Chapter 3 focuses on Tb2CoMg4Ge2 (I4/mmm), with an ML-estimated lattice constant a of 6.5 Å.

yeah Bi0.75Sr0.25FeO3 [R3c] has an ML-estimated lattice constant a of 0.776 nm

The ML-estimated a lattice parameter of VPSe (space group P-3m1) is 3.729 Å (room temperature).

The ML-estimated unit-cell parameter a shown by Pm-3n V3In is 4.519 Å.

P-62m CePdPt features an ML-estimated lattice constant a of 7.15 Å.

Inset: Nb2SB0.93C0.07 (P63/mmc); ML-estimated a-axis lattice constant = 3.345 ångströms.

Figure 3. Structure of P4/mnc As2Re3Ge5, whose ML-estimated a-axis lattice constant is 5.24 Å.

The ML-estimated cell parameter a of Sr4GeAs4 (space group P-43n) equals 1.162 nm.